Estimated by a model fitted to DFT

| compound | theory | remark | work of separation [J/m²] |
|---|---|---|---|
| cubic RbI(110) covered by hexagonal AuSn(10-11) | ML-r2SCAN+rVV10 | this method failed a lab check: work of separation | 0.41 |